Zr in Ru at 500 K
functional: ML-DFT (r2SCAN)
free energy of segregation to grain boundaries: -0.66 eV

HfAu on amorphous ZrO2 with 2 O/nm² between them
functional: ML-DFT (r2SCAN)
remark: a learned potential made the glass
unrelaxed work of separation: 4.04 J/m²

F5 In1 O1 Zn2 (Cmm2)
functional: ML-hybrid DFT (HSE06)
predicted band gap: 3.70 eV

Al1 Cd2 O6 Sb1 (P2_1/c), (11-3) slab
functional: an ML model of the study of adsorption in HSE06 (starting from r2SCAN's structures)
adsorption energy of H by HSE06: -1.10 eV

Ba3Er2O5Te (P4/mmm)
functional: ML-r2SCAN, without spin-orbit coupling, over all directions
mean electron mass: 0.49 electron masses

GaSb/Al0.125Ga0.875As0.25Sb0.75 interface, pseudomorphic on GaSb(001)
functional: ML-HSE06 + spin-orbit coupling
remark: this method failed a lab check
electron barrier from the first layer into the second: -0.18 eV

Al with Zr in solid solution (700 K)
functional: ML-DFT (r2SCAN)
free energy of segregation to grain boundaries: -0.43 eV

K2Mg2Si8O19 (I-42d), (103) surface, from the bulk band edges
functional: ML-DFT (r2SCAN)
ionization potential: 7.05 eV

intermetallic BaMgPdZn (R3m), (12-32) slab
functional: ML-DFT (r2SCAN)
surface energy: 0.71 J/m²

ZnCoHfS4 (zinc cobalt hafnium sulfide) (P-3m1)
functional: ML-DFT (r2SCAN)
predicted band gap: 0.07 eV

orthorhombic Te2SO7(010)/cubic BaSnO3(110)
functional: ML-r2SCAN+rVV10
remark: this method failed a lab check
work of separation: 0.55 J/m²

Ca(111) bonded to RuB2(210) (ruthenium diboride structure)
functional: ML-r2SCAN+rVV10
remark: this method failed a lab check
work of separation: 2.75 J/m²